Estimated by a model fitted to DFT

Crystal  Functional  Remark  Work of separation W_sep [J/m²]
TiAl(001) with a Mo2C(010) overlayer  ML-estimated r2SCAN+rVV10  -  5.05
Ba2OTe(001) with a Li(110) overlayer  ML-estimated r2SCAN+rVV10  this method failed a lab check: work of separation  0.4